Estimated by a model fitted to DFT

1. monoclinic Cu2SiS3(010) covered by face-centered cubic Ag(110): ML-estimated r2SCAN+rVV10 (remark: this method failed a lab check: work of separation) work of separation 1.02 J/m²
2. rhombohedral TlBiTe2(0001) covered by cubic C(111): ML-estimated r2SCAN+rVV10 work of separation 0.89 J/m²
3. β-Mg2Si(110) covered by cubic YB12(110): ML-estimated r2SCAN+rVV10 (remark: this method failed a lab check: work of separation) work of separation 2.23 J/m²
4. cubic ZrO2(111) covered by zinc-blende AgI(111)B: ML-estimated r2SCAN+rVV10 work of separation 0.25 J/m²
5. orthorhombic CaTiO3(001) covered by antifluorite Na2O(110): ML-estimated r2SCAN+rVV10 work of separation 1.61 J/m²
6. triclinic In4Sn3O12(100) covered by cubic PbS(100): ML-estimated r2SCAN+rVV10 work of separation 0.89 J/m²
7. rhombohedral NaN3(01-12) covered by TiO2(101) [I4_1/amd]: ML-estimated r2SCAN+rVV10 work of separation 0.61 J/m²
8. hexagonal SrAgP(10-10) covered by orthorhombic Pd7Se4(010): ML-estimated r2SCAN+rVV10 (remark: this method failed a lab check: work of separation) work of separation 1.52 J/m²